Estimated by a model fitted to DFT

When a tetragonal dicobalt boride (211)/cubic yttrium dihydride (111) stack is calculated with surrogate r2SCAN+rVV10, the work of separation is 2.55 J/m².